Approximate values from a learned model for possibly hypothetical materials.

crystal & method & result \\
\hline
orthorhombic MgB7 (011)/hexagonal SrAgP (10-14) heterojunction, coincidence cell 2 & ML-r2SCAN+rVV10 with HSE06 band edges & VBM of MgB7 relative to SrAgP -0.94 eV \\
Pm-3m Na3OCl(100) on P63mc AlN(11-20), fit 3 & ML-r2SCAN+rVV10 with HSE06 band edges & VBM of Na3OCl relative to AlN -0.73 eV \\
hexagonal AlN (0001)A/hexagonal AlN (0001)A heterojunction, coincidence cell 3 & ML-r2SCAN+rVV10 with HSE06 band edges & VBM of the film relative to the substrate -0.01 eV \\
cubic Cu3NbSe4 (100)/hexagonal AlN (11-20) heterojunction & ML-r2SCAN+rVV10 with HSE06 band edges & VBM of Cu3NbSe4 relative to AlN 0.76 eV \\